According to ML-DFT-r2SCAN, monoclinic PbGeSe2 in P21/c, #14 has a r2SCAN electronic dielectric constant of 13.0.
According to ML-DFT-HSE06, monoclinic cesium potassium niobium chloride CsKNbCl6 in Pm, #6 has a high-frequency dielectric constant of 2.91.
According to ML-DFT-r2SCAN, orthorhombic cadmium strontium oxide CdSrO2 in Pna21, #33 has a high-frequency dielectric constant of 3.80.
According to ML-DFT-r2SCAN, orthorhombic calcium lead sulfide Ca3PbS4 in Pmmm, #47 has a r2SCAN electronic dielectric constant of 6.08.
According to ML-DFT-r2SCAN, cubic cesium lithium thallium chloride Cs2LiTlCl6 in Fm-3m, #225 has a r2SCAN electronic dielectric constant of 3.24.
According to ML-r²SCAN+U and HSE06, tetragonal zirconium vanadium oxide ZrVO3 in P4mm, #99 has a high-frequency dielectric constant of 5.25.
At the ML-DFT-r2SCAN level, Rb2Ti(ClO3)6 in R-3 shows a high-frequency dielectric constant of 2.86.
At the ML-DFT-HSE06 level, Rb2LaInS4 in P213 shows a high-frequency dielectric constant of 4.17.
At the ML-DFT-HSE06 level, hexagonal SrBaOSe in P63mc, #186 shows a high-frequency dielectric constant of 4.21.
According to ML-DFT-r2SCAN, Rb3MgCr7H2O14 in Imma has a high-frequency dielectric constant of 4.43.
At the ML-DFT-HSE06 level, NaSmTe2 in R-3m shows a high-frequency dielectric constant of 6.56.
According to ML-r²SCANh, triclinic lutetium aluminum osmium oxide Lu17Al6OsO36 in P1, #1 has a high-frequency dielectric constant of 3.71.
At the ML-DFT-HSE06 level, K4Mg4Ge3PbO14 in Pc shows a high-frequency dielectric constant of 2.74.
According to ML-r²SCAN and r²SCAN+rVV10, ZnGa2HfS6 in P1 has a high-frequency dielectric constant of 5.88.
At the ML-DFT-r2SCAN level, rhombohedral holmium neptunium oxide Ho6NpO12 in R-3, #148 shows a r2SCAN electronic dielectric constant of 4.21.
At the ML-DFT-r2SCAN level, Sr4Ca2PBr3N2 in C222 shows a r2SCAN electronic dielectric constant of 4.78.
At the ML-PBEsol+U level, Eu(IO4)3 in P31m shows a high-frequency dielectric constant of 3.80.
At the ML-r²SCAN+U level, MoO3 in R3 shows a high-frequency dielectric constant of 5.07.
According to ML-DFT-r2SCAN, orthorhombic ZnSi2O5 in Cccm, #66 has a r2SCAN electronic dielectric constant of 2.39.
At the ML-r²SCAN and r²SCAN+rVV10 level, trigonal ScSbSe3 in P31c, #159 shows a high-frequency dielectric constant of 11.7.
At the ML-DFT-HSE06 level, rhombohedral Ba4CaSnNb2O12 in R-3m, #166 shows a high-frequency dielectric constant of 4.15.
According to ML-DFT-r2SCAN, tetragonal Ba4Mg6Zn3Ag6Ge3O22 in I-4, #82 has a high-frequency dielectric constant of 3.90.
At the ML-DFT-r2SCAN level, monoclinic yttrium gallium aluminum nitride YGaAlN3 in Cc, #9 shows a high-frequency dielectric constant of 5.40.
At the ML-DFT-r2SCAN level, tetragonal Na5Y4Si4O16F in I-4, #82 shows a high-frequency dielectric constant of 2.93.